A fitted model's guesses for known or invented materials (not calculations):

* AuGaY2La2O9 (No. 14): ML-PBE0 ion-clamped dielectric constant 4.3
* Sr3(GaO3)As (P63/mmc): ML-r2SCAN ion-clamped dielectric constant 5.0
* HgSiSb2 (No. 122): ML-r2SCAN electronic contribution to the dielectric constant from r2SCAN 21
* Be2GeSi5As4 (No. 8): ML-r2SCAN electronic contribution to the dielectric constant from r2SCAN 11